Machine-learning estimates, not calculations

According to ML-r2SCAN+rVV10, Sn (100) on a B-terminated NbB₂ (0001) substrate (remark: this method has passed no lab check, and failed one on pairs that react) has a separation work of 1.6 J/m^2.

According to ML-r2SCAN+rVV10, hexagonal NbN (101̄1) with a bcc W (110) overlayer has an ideal work of separation (W_sep) of 4.3 J/m^2.

At the ML-r2SCAN+rVV10 level, rhombohedral LaAlO₃ (011̄2) with a tetragonal CuBSe₂ (101) overlayer shows an ideal work of separation (W_sep) of 1.3 J/m^2.

At the ML-r2SCAN+rVV10 level, tetragonal LaOF (101) with a tetragonal MnPd (110) overlayer (remark: this method failed a lab check: work of separation) shows an ideal work of separation (W_sep) of 1.2 J/m^2.

At the ML-r2SCAN+rVV10 level, cubic Ca (100) with an orthorhombic CoGe₂ (111) overlayer shows an ideal work of separation (W_sep) of 2.4 J/m^2.

According to ML-r2SCAN+rVV10, TiO₂ (101) [P4₂/mnm] with a trigonal HfTe₂ (0001) overlayer (remark: this method failed a lab check: work of separation) has an ideal work of separation (W_sep) of 0.3 J/m^2.

According to ML-r2SCAN+rVV10, tetragonal FePt (100) with an orthorhombic IrSi (011) overlayer has an ideal work of separation (W_sep) of 3.5 J/m^2.

At the ML-r2SCAN+rVV10 level, body-centered tetragonal In (101) with a cubic V₃Sb (110) overlayer shows an ideal work of separation (W_sep) of 3.3 J/m^2.